These calculated values have been blurred a little, so none is exact

Calculations on a Sr–La defect pair (Sr_Hf–La_Zr) in ordered Hf₀.₅Zr₀.₅O₂ (space group No. 7) (ordered mixed crystal) with approximate HSE06 yield an Eb for La_Zr⁻¹ + Sr_Hf⁻² ⇌ (La_Zr-Sr_Hf)⁻³ (isolated defects minus complex) of -0.61 eV. Calculations on In on Sn's site next to N on O's site in α-SnO (space group P4/nmm) with approximate HSE06 yield an Eb for In_Sn⁻¹ + N_O⁻¹ ⇌ (In_Sn-N_O)⁻² (isolated defects minus complex) of -0.51 eV. Calculations on Ga on Si's site next to In on Si's site in diamond cubic Si (space group Fd-3m) with approximate HSE06 yield an Eb for Ga_Si⁻¹ + In_Si⁰ ⇌ (Ga_Si-In_Si)⁻¹ (isolated defects minus complex) of 0.35 eV. Calculations on a Cu–C defect pair (Cuᵢ–C_O) in alpha-Al₂O₃ (space group No. 167) with approximate HSE06 (remark: C_O–Cu_i(+4) may not be converged; a level of C_O–Cu_i may be missing) yield an Eb for C_O⁺² + Cuᵢ⁺² ⇌ (C_O-Cuᵢ)⁺⁴ (isolated defects minus complex) of 0.42 eV. With approximate HSE06, we obtain for a S–S defect pair (S_O–S_O) in zincite (OZn) an Eb for neutral pair from neutral constituents (isolated defects minus complex) of 0.16 eV. With approximate HSE06, we obtain for Ge on Si's site next to a vacancy of C in 4H-SiC (space group P63mc) an Eb for neutral pair from neutral constituents (isolated defects minus complex) of 0.61 eV. Calculations on a H–O defect pair (Hᵢ–O_P) in zinc-blende GaP (space group No. 216) with approximate HSE06 yield an Eb for O_P⁺¹ + Hᵢ⁺¹ ⇌ (O_P-Hᵢ)⁺² (isolated defects minus complex) of 0.74 eV. Calculations on Hf diffusing interstitially in wurtzite GaN (space group No. 186) (q = +2) with approximate r2SCAN (remark: In r2SCAN a form with the displaced host atom further from the guest, or the host further rearranged, lies up to 0.1 eV below the lowest compact form) yield a migration energy in the (0 0 1) plane of 2.1 eV.